Compound, Space group, Case, Method, Remark, Result
CdTe(110) with a ZrRh3 overlayer, -, -, ML-r²SCAN, -, interfacial energy 0.7 J/m²
Ca4MnO5, C2/m, -, ML-r²SCAN+U, -, predicted band gap 3.5 eV
LiMgCdGaO4, Pc, -, ML-r²SCAN, without LO-TO splitting, top zone-centre optical mode 656 cm⁻¹
Pb4Cu(MoO4)2(OH)6, P-1, -, ML-HSE06, -, high-frequency relative permittivity 3.8
BaSr3Cu8(BO3)8, P222, (012) surface, ML-r²SCAN, -, ionization energy 4.9 eV
Al(100)/FeAs2(101), -, -, ML-r²SCAN+rVV10 with HSE06 band edges, this method failed a lab check, Schottky barrier Φn 0.7 eV
RbCaP2Te7, P21/c, -, ML-r²SCAN, -, shear modulus G 7 GPa
Cs2TaTe3, Cmcm, -, ML-r²SCAN+rVV10, -, hole eff. mass 6 m₀
Tm12Cr3Si2Ni, P3m1, -, ML-r²SCAN, 4f levels left out, predicted band gap 0.0 eV
YRe2SiC, Pnma, (011) slab, ML-r²SCAN, -, work function Φ 3.3 eV
Hf6Ti13Rh2N15, P1, -, ML-r²SCAN, -, room-temperature resistivity 76 μΩ cm
Ni, Fm-3m, dilute Rh solute, ML-r²SCAN, -, solution enthalpy referenced to the pure solute element 0.2 eV
hübnerite (MnWO4), -, -, ML-GW (G0W0 from r²SCAN), -, predicted band gap 3.0 eV
α-In2Se3 monolayer (tetrahedral In down) contacted by Ti2CCl2, -, -, ML-r²SCAN+rVV10 with HSE06 band edges, this method failed a lab check, Schottky barrier Φn 0.7 eV
Na4Ba3P4, Immm, -, ML-r²SCAN+rVV10, -, predicted band gap 0.5 eV
Zr2Ni4ZnAl, P-3m1, -, ML-r²SCAN, -, Drude plasma frequency 4.5 eV